Q: What does ML-r2SCAN+rVV10 with HSE06 band edges give for orthorhombic CaPtO3(110) on an orthorhombic Bi2MoO6(100) substrate?
A: The valence band discontinuity ΔE_v (positive if higher in CaPtO3) is 1.05 eV.

Q: What does ML-r2SCAN give for Y3La2PdIr2Sn in Amm2, orthorhombic?
A: The modulus of rigidity is 26.0 GPa.

Q: What does ML-r2SCAN give for K2PdO2 in Immm, orthorhombic (evaluated at temperature T = 300 K)?
A: The κ_lat without phonon-isotope scattering is 8.2 W m⁻¹ K⁻¹.

Task: estimate the ML-r2SCAN result for BaZnOSe in Pnma, orthorhombic.
Answer: effective mass of holes 0.94 m0

Q: What does ML-DD-r2SCANH with spin-orbit coupling give for Sr23Ti4SnO32 in C2, monoclinic?
A: The predicted band gap is 3.91 eV.

Q: What does ML-r2SCAN give for a-SiO2/(Sm,Dy)O_x/a-HfO2 (Sm:Dy = 75:25 in the interlayer) (remark: a learned potential made the glass; this method failed a lab check; the HfO2 is largely crystalline)?
A: The V_t shift is -0.474 V.

Task: estimate the ML-r2SCAN+rVV10 result for NbC(001) (rock salt type) covered by Cu(111) (remark: this method failed a lab check).
Answer: reversible work per unit area to separate the interface into two free surfaces 2.38 J m⁻²

Q: What does ML-r2SCAN+rVV10 with HSE06 band edges give for orthorhombic Sr2In2O5(100) on a cubic SrTiO3(100) substrate?
A: The valence band discontinuity ΔE_v (positive if higher in Sr2In2O5) is 1.75 eV.

Task: estimate the ML-r2SCAN result for the (0001) surface plane of CsYAs2Te4 in R-3m, rhombohedral.
Answer: E_surf 0.23 J m⁻²

Q: What does ML-r2SCAN give for La8Y4Mg9NiRh2 in P4mm, tetragonal?
A: The plasma frequency ω_p is 2.40 eV.

Task: estimate the ML-r2SCAN, averaged at 300 K, over all directions result for AgZn2AlS4 in Pmn21, orthorhombic.
Answer: direction-averaged hole mass 1.37 m0

Task: estimate the ML-r2SCAN with HSE06 band edges result for Ag vacancy in AgCuHgSnS4 in I-4 (remark: further charges may be stable).
Answer: trap level E_t − E_v (-/0) 0.01 eV